Approximate values from a learned model for real and hypothetical materials (not first-principles results):

Within ML-DFT-r2SCAN, Fe and Cr on each other's sites in Mn7Cr4Fe4Ni in P63/mmc (charge: 0) is found to have an E_f (close antisite pair) of -0.25 eV.
Ru and Mn on each other's sites in MnRu in P-3 (charge: 0) was studied in ML-DFT-r2SCAN, where its E_f (close antisite pair) equals 0.20 eV.